Surrogate-model predictions

Within surrogate HSE06, a complex of a Be atom at an interstitial site and an extra, interstitial Fe atom in wurtzite GaN (P63mc) is found to have a binding energy (positive if they attract) (between neutral defects) of 0.6 eV.
Vacancy-assisted I on Mo sites (with V_Mo) in bcc Mo was studied in ML-predicted r2SCAN, where its diffusion barrier equals 1.66 eV.
A nearest-neighbor pair of zinc on the gallium site and strontium at a gallium site in zinc-blende GaAs was studied in ML-estimated HSE06 (remark: shallow levels aren't counted), where its -1/-2 ionization level above the VBM equals 0.49 eV.
Within ML-predicted HSE06, silver substituting for zirconium next to an extra, interstitial sodium atom in monoclinic ZrO2 is found to have a binding energy (positive if they attract) (Fermi level at the conduction band's bottom) of 1.2 eV.